the junction between In0.6875Al0.3125As0.6875Sb0.3125 and In0.25Al0.1875Ga0.5625Sb on a (001) GaSb substrate was studied in ML-HSE06 with spin–orbit coupling (remark: this method failed a lab check), where its ΔE_v (In0.6875Al0.3125As0.6875Sb0.3125 relative to In0.25Al0.1875Ga0.5625Sb) equals -0.5 eV.
Within ML-HSE06 with spin–orbit coupling, the junction between AlGaSb (Al content 50%) and InAlAs (In content 31.25%) on a (001) In0.25Ga0.75As substrate (remark: this method failed a lab check) is found to have a ΔE_v (Al0.5Ga0.5Sb relative to In0.3125Al0.6875As) of 1.2 eV.
Within ML-HSE06 with spin–orbit coupling, the junction between Al0.9375Ga0.0625As0.375Sb0.625 and InAlAs (In content 12.5%) on a (001) GaSb substrate (remark: this method failed a lab check) is found to have a ΔE_v (Al0.9375Ga0.0625As0.375Sb0.625 relative to In0.125Al0.875As) of 0.3 eV.
Within ML-HSE06 with spin–orbit coupling, Al0.5625Ga0.4375As0.4375P0.5625/Ge on Ge(001) (remark: this method failed a lab check) is found to have a ΔE_v (Al0.5625Ga0.4375As0.4375P0.5625 relative to Ge) of -1.1 eV.
Within ML-HSE06 with spin–orbit coupling, the junction between SiGe (Ge content 34.375%) and Ge on a (001) Ge substrate (remark: this method failed a lab check) is found to have a ΔE_v (Si0.65625Ge0.34375 relative to Ge) of -0.4 eV.
Within ML-HSE06 with spin–orbit coupling, the junction between MgTe and Cd0.375Mg0.625S0.75Se0.125Te0.125 on a (001) GaP0.875Sb0.125 substrate (remark: this method failed a lab check) is found to have a ΔE_v (MgTe relative to Cd0.375Mg0.625S0.75Se0.125Te0.125) of 0.9 eV.
the junction between GeSn (Sn content 9.375%) and SiGe (Ge content 65.625%) on a (001) GaAs substrate was studied in ML-HSE06 with spin–orbit coupling (remark: this method failed a lab check), where its ΔE_v (Ge0.90625Sn0.09375 relative to Si0.34375Ge0.65625) equals 0.5 eV.
Within ML-HSE06 with spin–orbit coupling, the junction between GaAsP (P content 56.25%) and InAlP (In content 62.5%) on a (001) AlAs0.875Sb0.125 substrate (remark: this method failed a lab check) is found to have a ΔE_v (GaAs0.4375P0.5625 relative to In0.625Al0.375P) of 0.6 eV.
Within ML-HSE06 with spin–orbit coupling, Cd0.25Mg0.75S/In0.5Al0.5P on In0.3125Ga0.6875As(110) (remark: this method failed a lab check) is found to have a ΔE_v (Cd0.25Mg0.75S relative to In0.5Al0.5P) of -1.6 eV.
Within ML-HSE06 with spin–orbit coupling, CdS0.375Te0.625/GaSb on CdTe(110) (remark: this method failed a lab check) is found to have a ΔE_v (CdS0.375Te0.625 relative to GaSb) of -1.0 eV.
GaSb/GaAs0.75Sb0.25 on InP(001) was studied in ML-HSE06 with spin–orbit coupling (remark: this method failed a lab check), where its ΔE_v (GaSb relative to GaAs0.75Sb0.25) equals 0.5 eV.
ZnSe0.6875Te0.3125/In0.625Al0.3125Ga0.0625P on InP(001) was studied in ML-HSE06 with spin–orbit coupling (remark: this method failed a lab check), where its ΔE_v (ZnSe0.6875Te0.3125 relative to In0.625Al0.3125Ga0.0625P) equals 0.1 eV.
Within ML-HSE06 with spin–orbit coupling, the junction between InP and AlGaAs (Al content 62.5%) on a (001) In0.8125Ga0.1875P substrate (remark: this method failed a lab check) is found to have a ΔE_v (InP relative to Al0.625Ga0.375As) of -0.2 eV.
InAs0.25P0.75/Zn0.1875Mg0.8125S0.625Te0.375 on InAs(001) was studied in ML-HSE06 with spin–orbit coupling (remark: this method failed a lab check), where its ΔE_v (InAs0.25P0.75 relative to Zn0.1875Mg0.8125S0.625Te0.375) equals 0.6 eV.
the junction between SiGe (Ge content 31.25%) and ZnCdSe (Zn content 62.5%) on a (110) Ge substrate was studied in ML-HSE06 with spin–orbit coupling (remark: this method failed a lab check), where its ΔE_v (Si0.6875Ge0.3125 relative to Zn0.625Cd0.375Se) equals 0.9 eV.
Within ML-HSE06 with spin–orbit coupling, the junction between InAs0.125P0.75Sb0.125 and SiGe (Ge content 28.125%) on a (110) Ge substrate (remark: this method failed a lab check) is found to have a ΔE_v (InAs0.125P0.75Sb0.125 relative to Si0.71875Ge0.28125) of 0.2 eV.
the junction between AlAsSb (Sb content 50%) and InAsP (P content 81.25%) on a (001) AlAs0.6875Sb0.3125 substrate was studied in ML-HSE06 with spin–orbit coupling (remark: this method failed a lab check), where its ΔE_v (AlAs0.5Sb0.5 relative to InAs0.1875P0.8125) equals 0.3 eV.
InP/Al0.875Ga0.125As0.1875Sb0.8125 on GaAs(001) was studied in ML-HSE06 with spin–orbit coupling (remark: this method failed a lab check), where its ΔE_v (InP relative to Al0.875Ga0.125As0.1875Sb0.8125) equals -0.9 eV.
Within ML-HSE06 with spin–orbit coupling, In0.0625Al0.25Ga0.6875N/Mg0.25Cd0.0625Zn0.6875O on ZnO(0001) (remark: this method failed a lab check) is found to have a ΔE_v (In0.0625Al0.25Ga0.6875N relative to Mg0.25Cd0.0625Zn0.6875O) of 0.1 eV.
the junction between Al0.3125Ga0.6875As0.8125P0.1875 and Al0.5Ga0.5As0.75Sb0.25 on a (001) GaP substrate was studied in ML-HSE06 with spin–orbit coupling (remark: this method failed a lab check), where its ΔE_v (Al0.3125Ga0.6875As0.8125P0.1875 relative to Al0.5Ga0.5As0.75Sb0.25) equals -0.5 eV.
In0.5625Ga0.4375P/Si0.65625Ge0.34375 on Si0.5Ge0.5(001) was studied in ML-HSE06 with spin–orbit coupling (remark: this method failed a lab check), where its ΔE_v (In0.5625Ga0.4375P relative to Si0.65625Ge0.34375) equals -0.3 eV.
Within ML-HSE06 with spin–orbit coupling, the junction between MgSSe (Se content 68.75%) and In0.9375Al0.0625As0.75P0.25 on a (001) Zn0.25Cd0.75Se substrate (remark: this method failed a lab check) is found to have a ΔE_v (MgS0.3125Se0.6875 relative to In0.9375Al0.0625As0.75P0.25) of -1.7 eV.
Within ML-HSE06 with spin–orbit coupling, the junction between ZnCdS (Zn content 50%) and HgMgS (Hg content 25%) on a (001) InP substrate (remark: this method failed a lab check) is found to have a ΔE_v (Zn0.5Cd0.5S relative to Hg0.25Mg0.75S) of 0.4 eV.
Within ML-HSE06 with spin–orbit coupling, In0.9375Ga0.0625Sb/In0.75Ga0.25Sb on In0.5625Al0.4375Sb(001) (remark: this method failed a lab check) is found to have a ΔE_v (In0.9375Ga0.0625Sb relative to In0.75Ga0.25Sb) of 0.1 eV.